Neural-network predictions for real and hypothetical materials (not simulated directly).

According to ML-HSE06, Ge7As10Te53Se30 glass (at.%) (remark: a learned potential made the glass) has an estimated band gap E_g excluding band-tail states of 1.5 eV. According to ML-HSE06, amorphous Si47Mg34Sc19 oxide (remark: a learned potential made the glass) has an estimated electronic gap counting tail states of 5.6 eV. At the ML-HSE06 level, amorphous As45Y38Mg17 oxynitride with 15% N (remark: a learned potential made the glass) shows an estimated electronic gap counting tail states of 4.1 eV. According to ML-HSE06, Te86S14 glass (at.%) (remark: a learned potential made the glass) has an estimated band gap E_g excluding band-tail states of 1.2 eV. At the ML-HSE06 level, (MgO)0.849(Al2O3)0.075(SiO2)0.075 glass (remark: a learned potential made the glass) shows an estimated electronic gap counting tail states of 4.5 eV. According to ML-r2SCAN, (SiO2)0.851(Al2O3)0.105(SrO)0.044 glass (remark: a learned potential made the glass) has an estimated electronic gap counting tail states of 4.8 eV. At the ML-r²SCAN+D3 level, Si12S88 glass (at.%) (remark: a learned potential made the glass) shows an estimated band gap E_g excluding band-tail states of 2.6 eV. At the ML-HSE06 level, Ga4Si9Te15Se72 glass (at.%) (remark: a learned potential made the glass) shows an estimated band gap E_g excluding band-tail states of 1.9 eV. According to ML-r²SCAN+D3, Si21Sb8Se71 glass (at.%) (remark: a learned potential made the glass) has an estimated band gap E_g excluding band-tail states of 1.9 eV. According to ML-r²SCAN+D3, Si8Sb25Te24S43 glass (at.%) (remark: a learned potential made the glass) has an estimated band gap E_g excluding band-tail states of 1.5 eV. According to ML-HSE06, amorphous Mg58As42 oxynitride with 40% N (remark: a learned potential made the glass) has an estimated electronic gap counting tail states of 3.4 eV. According to ML-HSE06, amorphous Sb82Mg18 oxynitride with 18% N (remark: a learned potential made the glass) has an estimated electronic gap counting tail states of 2.9 eV. At the ML-HSE06 level, Si0.71Ta0.23Al0.06O1.542N0.362 glass (remark: a learned potential made the glass) shows an estimated electronic gap counting tail states of 3.7 eV. According to ML-HSE06, Ga24Ge26Te19Se31 glass (at.%) (remark: a learned potential made the glass) has an estimated band gap E_g excluding band-tail states of 1.8 eV. At the ML-r2SCAN level, (SiO2)0.719(Al2O3)0.168(TiO2)0.084(La2O3)0.03 glass (remark: a learned potential made the glass) shows an estimated electronic gap counting tail states of 3.3 eV. According to ML-HSE06, Si11As18S71 glass (at.%) (remark: a learned potential made the glass) has an estimated band gap E_g excluding band-tail states of 3.1 eV.